Approximate values: calculated results with some random noise added.

What does approximate HSE06 give for the segregation energy from bulk Si₀.₅Ge₀.₅ of Bi in place of Ge or Si at the interface of Si0.5Ge0.5 on Si(001) (1.69×10¹⁴ per cm²) (remark: the alloy is an ordered stand-in)? about -0.02 eV.
For a pair made of Sn substituting for Ga and C substituting for O in monoclinic Ga₂O₃, approximate HSE06 gives the binding energy of the complex for neutral pair from neutral constituents (isolated defects minus complex) as about 0.56 eV.
Modelling a pair made of Si substituting for Hf and N substituting for O in ferroelectric orthorhombic HfO₂ with approximate HSE06, one finds that the binding energy of the complex for neutral pair from neutral constituents (isolated defects minus complex) is 0.57 eV.
This section concerns WS₂ monolayer on a Zr(101̄0) electrode, whose unrelaxed work of adhesion in approximate r²SCAN+rVV10 is 1.1 J m-2.
